Ti8InSn2TeC7 (P63/mmc)
functional: ML-r2SCAN
plasma energy in r2SCAN: 3.23 eV

Ag(111) coating on YAlO3(010)
functional: ML-r2SCAN+rVV10 with HSE06 band edges
electron barrier: 4.25 eV

Ag2NiPd9 (#123)
functional: ML-r2SCAN
plasma frequency: 5.18 eV

Y5Mg4Ga17Sn4N30 (P3)
functional: ML-G0W0 with spin-orbit coupling
estimated band gap: 2.37 eV

melt-quenched amorphous 63Bi2O3–22La2O3–15Nb2O5 (mol%)
functional: ML-r2SCAN with HSE06's shift
remark: a learned potential made the glass; this method failed a lab check
estimated Tauc gap: 3.34 eV

β-Al1.25In0.25Ga0.5O3/β-Al0.25Ga1.75O3 heterojunction on β-Al0.75In0.5Ga0.75O3(010)
functional: an ML model of a dielectric-dependent hybrid + SOC
remark: this method failed a lab check
electron barrier from the first layer into the second: -0.50 eV

Ti3N4 (#176), missing N atom (v(N))
functional: ML-DD-RSH-CAM
remark: further charges may be stable
transition level above valence band (+1/0): 2.22 eV

PbSb2S4 bilayer
functional: ML-r2SCAN+rVV10
remark: this method failed a lab check
work of separation: 0.290 J/m²